{"compound": "PuSe4Tl2Y", "space_group": "P2/m", "method": "ML-r2SCAN+rVV10", "m_h* [m_0]": 0.84}
{"compound": "MgTe3Zn2", "space_group": "Cc", "method": "ML-r2SCAN+rVV10, without spin-orbit coupling, averaged at 300 K, over all directions", "mean hole effective mass m_h* [m_0]": 0.65}
{"compound": "O12SSn3", "space_group": "P1", "method": "ML-r2SCAN", "m_h* [m_0]": 13.9}
{"compound": "TlAg2YBr6", "space_group": "Aem2", "method": "ML-r2SCAN+rVV10", "m_h* [m_0]": 1.16}
{"compound": "As2Rh2S5SiSn", "space_group": "P2_12_12_1", "method": "ML-r2SCAN", "m_h* [m_0]": 1.19}
{"compound": "Cs2RbBaBiZrTe3", "space_group": "P21/c", "method": "ML-r2SCAN+rVV10", "m_h* [m_0]": 2.99}
{"compound": "LaRuF6", "space_group": "Pna21", "method": "ML-r2SCAN", "m_h* [m_0]": 27.4}
{"compound": "Ho(OH)3", "space_group": "P63/m", "method": "ML-r2SCAN", "m_h* [m_0]": 1.16}
{"compound": "Na2ScZn3Ga3SbSe10", "space_group": "P-1", "method": "ML-r2SCAN+rVV10", "m_h* [m_0]": 1.68}
{"compound": "FeSn3PbSeS4", "space_group": "C2/c", "method": "ML-r2SCAN", "m_h* [m_0]": 1.94}
{"compound": "HgZnSiSe4", "space_group": "I-4", "method": "ML-HSE06 with spin-orbit coupling where it matters, averaged at 300 K, over all directions", "HSE06 mean hole effective mass m_h* [m_0]": 0.83}
{"compound": "CsHoO8P2Rb2", "space_group": "P2", "method": "ML-r2SCAN", "m_h* [m_0]": 11.3}
{"compound": "Pr2(C2O4)3·6H2O", "space_group": "P2_1/c", "method": "ML-r2SCAN+rVV10", "m_h* [m_0]": 11.9}
{"compound": "Mn2Tl3In2Ag3Te8", "space_group": "P-1", "method": "ML-r2SCAN+rVV10", "m_h* [m_0]": 0.81}
{"compound": "Na2CCl4", "space_group": "Pbam", "method": "ML-r2SCAN+U", "m_h* [m_0]": 3.8}
{"compound": "CaNiOTe", "space_group": "P21/m", "method": "ML-r2SCAN", "m_h* [m_0]": 0.64}